compound  space group  theory  remark  result
(100)-oriented BaSrAuIn surface  #38  ML-DFT (r2SCAN)  -  work function φ 2.51 eV
MgIn$_2$Se$_4$  #227  ML-hybrid DFT (HSE06)  -  estimated band gap E$_g$ 1.76 eV
(103)-oriented Hf$_2$SnO$_6$ surface  #141  ML-r²SCAN+rVV10  -  IP 7.12 eV
V$_2$AlC contact to Ge(110)  -  ML-r²SCAN with HSE06 band edges  this method failed a lab check  electron barrier height 0.44 eV